Estimated by a model fitted to DFT

gold(111) [Fm3̄m] grown on Zn₃Mo₂O₉(001) [P2₁/m] | ML-predicted r²SCAN+rVV10 (remark: this method failed a lab check: work of separation) | work of separation: 0.8 J/m²
thorium monotelluride (100) [Pm3̄m] grown on beryllium telluride (110) [F4̄3m] | ML-predicted r²SCAN+rVV10 (remark: this method failed a lab check: work of separation) | work of separation: 2.1 J/m²
Pt₃Si(110) [C2/m] grown on AlInN₂(010) [Pmc2₁] [wurtzite (10-10)] | ML-predicted r²SCAN+rVV10 (remark: this method failed a lab check: work of separation) | work of separation: 2.7 J/m²
Im-3m W(110) on Pnnm RuP2(010) | ML-predicted r²SCAN+rVV10 (remark: this method failed a lab check: work of separation) | work of separation: 4.3 J/m²
lanthanum(110) [Fm3̄m] grown on ThIr₅(0001) [P6/mmm] | ML-predicted r²SCAN+rVV10 | work of separation: 4.6 J/m²
dysprosium dihydride (111) [Fm3̄m] grown on dimolybdenum carbide (101) [Pbcn] | ML-predicted r²SCAN+rVV10 | work of separation: 2.9 J/m²
Ta₅B₆(010) [Cmmm] grown on Nb₃B₂(100) [P4/mbm] | ML-predicted r²SCAN+rVV10 | work of separation: 6.9 J/m²
zirconium(101̄1) [P6₃/mmc] grown on barium orthoplumbate (001) [I4/mmm] | ML-predicted r²SCAN+rVV10 (remark: this method failed a lab check: work of separation) | work of separation: 4 J/m²
NbRu(101) [P4/mmm] grown on barium zinc oxysulfide (110) [Cmcm] | ML-predicted r²SCAN+rVV10 (remark: this method failed a lab check: work of separation) | work of separation: 2.6 J/m²
Re(0001) on Al-ended Nb2AlC(0001) (211 MAX structure) | ML-predicted r²SCAN+rVV10 (remark: this method has passed no lab check, and failed one on pairs that react) | work of separation: 4.4 J/m²
ditantalum boride (101) [I4/mcm] grown on niobium tetratelluride (110) [P4/mcc] | ML-predicted r²SCAN+rVV10 | work of separation: 2.6 J/m²
TaNi₂(110) [I4/mmm] grown on germanium(100) [Fd3̄m] | ML-predicted r²SCAN+rVV10 (remark: this method failed a lab check: work of separation) | work of separation: 2.7 J/m²